Y3Sc3As4 in I-43d, Y_i, in the growth that favours it most
functional: ML-r2SCAN with HSE06 band edges
remark: further charges may be stable
formation energy for E_F in the middle of the band gap: 3.73 eV